Rough figures, taken from calculations and perturbed at random.

The approximate r2SCAN+rVV10 with HSE06 band edges conduction offset (film less substrate) for the trigonal La<sub>2</sub>O<sub>3</sub>(0001)/rhombohedral SnSb<sub>2</sub>Te<sub>4</sub>(0001) interface is 2.97 eV.
Approximate r2SCAN+rVV10 with HSE06 band edges predicts the conduction offset (film less substrate) for the orthorhombic AlInN<sub>2</sub>(010) [wurtzite (10-10)]/tetragonal SrWO<sub>4</sub>(101) interface to be -1.01 eV.
The conduction offset (film less substrate) for the orthorhombic Ba<sub>3</sub>P<sub>4</sub>(010)/rhombohedral SmSI(0001) interface (remark: 4f levels left out), according to approximate r2SCAN+rVV10 with HSE06 band edges, is -0.05 eV.
Next is the orthorhombic AlInN<sub>2</sub>(110) [wurtzite (10-10)]/tetragonal BaS<sub>3</sub>(101) interface, where approximate r2SCAN+rVV10 with HSE06 band edges puts the conduction offset (film less substrate) at about -0.07 eV.
For the cubic CsCl(110)/trigonal BeF<sub>2</sub>(10-11) interface, the approximate r2SCAN+rVV10 with HSE06 band edges conduction offset (film less substrate) is 0.59 eV.
The approximate r2SCAN+rVV10 with HSE06 band edges prediction for the conduction offset (film less substrate) of the cubic C(100)/monoclinic MnPS<sub>3</sub>(001) interface is 2.0 eV.
For the orthorhombic CrSBr(001)/orthorhombic CdP<sub>2</sub>(010) interface, approximate r2SCAN+rVV10 with HSE06 band edges gives the conduction offset (film less substrate) as about -1.7 eV.
Approximate r2SCAN+rVV10 with HSE06 band edges conduction offset (film less substrate) for the orthorhombic Ag<sub>2</sub>BaSnS<sub>4</sub>(001)/cubic Cs<sub>2</sub>TeCl<sub>6</sub>(110) interface: 1.15 eV.
Density functional theory with approximate r2SCAN+rVV10 with HSE06 band edges puts the conduction offset (film less substrate) for the hexagonal AlN(10-10)/tetragonal CuAlS<sub>2</sub>(101) interface at about 1.56 eV.
Evaluating the conduction offset (film less substrate) for P63mc ZnO(10-10) on Pnma Ca2GeO4(100) with approximate r2SCAN+rVV10 with HSE06 band edges gives about -2.32 eV.
If you need the conduction offset (film less substrate) for P-43m Cu3VS4(100) on Pm-3m K3OI(100), approximate r2SCAN+rVV10 with HSE06 band edges gives -0.80 eV.
As for the rhombohedral MgTiO<sub>3</sub>(01-12)/trigonal GeO<sub>2</sub>(10-10) interface, the conduction offset (film less substrate) with approximate r2SCAN+rVV10 with HSE06 band edges comes out at 0.93 eV.
Approximate r2SCAN+rVV10 with HSE06 band edges | R-3c AlF3(10-14) on I-42d ZnSnAs2(110) | conduction offset (film less substrate) | about 2.8 eV
